README: all listed values are machine-learned estimates of what the stated method would give and should not be cited as calculations or measurements. Some random noise has been added.

The entry for a defect pair in germanium with Te substituting for Ge next to Co on a host lattice site (remark: all defects neutral) records the ML-estimated HSE06 pair binding energy as 1.6 eV.
In the case of a complex of the Hf_i defect and Li substituting for Ge at nearest-neighbour separation in germanium, the complex binding energy (sum of the two neutral formation energies minus that of the neutral pair) from ML-estimated HSE06 is 2.6 eV.
In the case of the nearest-neighbour configuration of Be on the Si sublattice and one S atom in an interstitial position in SiGe, ordered as zinc blende (the real alloy is random), the complex binding energy (sum of the two neutral formation energies minus that of the neutral pair) from ML-estimated HSE06 is 1.2 eV.
Note that the ML-estimated HSE06 pair binding energy for the nearest-neighbour configuration of the H_Si substitutional defect and a single Fe interstitial in SiGe (F-43m) (remark: all defects neutral) is 2.47 eV.
As for an extra Pd atom between lattice sites directly beside a substitutional Ti atom in Ge, the complex binding energy (sum of the two neutral formation energies minus that of the neutral pair) with ML-estimated HSE06 comes out at about 1.63 eV.
Evaluating the neutral-interstitial binding energy for an extra Zr atom between lattice sites held at a monovacancy with two B substituted in its first shell in silicon with ML-estimated HSE06 gives 4.4 eV.
Q: What is the ML-estimated HSE06 binding energy (neutral pair relative to its separate neutral parts, positive if bound) for the 1NN complex of a substitutional Ca atom with the Cl-on-Ge substitution in Ge (Fd-3m)? A: 3.06 eV.
For a single Ag interstitial held at a single BeV defect in germanium (remark: all defects neutral), the ML-estimated HSE06 incremental interstitial binding energy is 3.72 eV.
The ML-estimated HSE06 number for the neutral binding energy (referenced to the two isolated neutral defects, positive if pairing is favoured) of the nearest-neighbour configuration of the O-on-Si substitution and one Nb atom in an interstitial position in SiGe is 2.7 eV.
Going by ML-estimated HSE06, the total vacancy-dopant binding energy for the vacancy-centred MgBe3V cluster in Ge (Fd-3m) (remark: all defects neutral) should be 2.6 eV.
